Learned estimates of DFT results for known or invented materials:

SnTi$_2$SrO$_6$ (I4mm) was studied in ML-hybrid DFT (HSE06), where its estimated electronic band gap equals 2.42 eV.
Within ML-DFT (r2SCAN), the Mg$_2$As$_2$O$_7$ (1 0 $\bar{1}$) surface (C2/c) (from the bulk band edges) is found to have an ionization potential of 8.34 eV.
Within ML-r²SCAN+rVV10, C12N2F10 (C2/c) is found to have an estimated electronic band gap of 2.69 eV.
Interstitial H in MgCaSi$_2$O$_6$ (C2/c) (in the growth limit that most favours this defect) was studied in ML-r²SCAN with HSE06 band edges (remark: further charges may be stable), where its defect formation energy at mid-gap equals 1.35 eV.
Within ML-r²SCAN+rVV10, Hg$_4$In$_3$Zn$_{11}$Li$_3$S$_{21}$ (P$\bar{3}$) (temperature: 300) is found to have an isotope-pure κ$_{ph}$ at room temperature, averaged over directions (BTE, r2SCAN) of 2.08 W/(m K).
Within ML-DFT (r2SCAN), Mg3Mn4Co4Pd (P63/mmc) is found to have a ΔE$_f$ of -0.08 eV atom⁻¹.
ZnTe(001) with a Mo$_3$Ga overlayer was studied in ML-r²SCAN with HSE06 band edges (remark: this method failed a lab check), where its n-type Schottky barrier height equals 1.43 eV.
A neutral Cr monovacancy in Cr$_2$AlNaO$_8$ (P2$_1$/c) (in the chromium-rich limit) was studied in ML-DFT (r2SCAN), where its E$_f$ equals 9.48 eV.
Within ML-DFT (r2SCAN), NbRh on BAs(001) is found to have an areal energy density of the interface of 0.76 J m⁻².
An Ir-on-Ti substitution in RuTiO$_4$ (F$\bar{4}$3m) (in the growth limit that most favours this defect) was studied in ML-r²SCAN with HSE06 band edges (remark: further charges may be stable), where its defect formation energy at mid-gap equals 1.19 eV.
Within ML-r²SCAN+rVV10, Nb-Si-O glass (cation ratio Nb:Si = 81:19) (remark: a learned potential made the glass) is found to have a formation energy of -2.85 eV atom⁻¹.
amorphous Hf62Nb20Ta10Mg8 oxide was studied in ML-DFT (r2SCAN) (remark: a learned potential made the glass), where its dielectric constant κ (static) equals 19.6.
GdLiS$_2$ (R$\bar{3}$m) was studied in ML-r²SCAN+rVV10 (remark: without LO-TO splitting), where its highest-frequency Γ mode without LO–TO splitting equals 309 cm^-1.
A Si-on-N substitution in GaZn$_2$PN$_4$ (I$\bar{4}$) was studied in an ML model of the study of a defect (r²SCAN, against HSE06's band edges) (remark: further charges may be stable), where its defect formation energy for a midgap Fermi level, minimized over the allowed atomic chemical potentials equals 7.13 eV.
Within ML-DFT (r2SCAN), Pb$_4$CuZnYb$_2$O$_{13}$ (P2/m) is found to have a ΔE$_f$ of -1.59 eV atom⁻¹.
Within ML-r²SCAN+rVV10 with HSE06 band edges, a F-on-Te substitution in ScCuTe$_2$ (P$\bar{4}$2$_1$m) (remark: further charges may be stable) is found to have a (+1/0) level relative to the valence band maximum of 0.90 eV.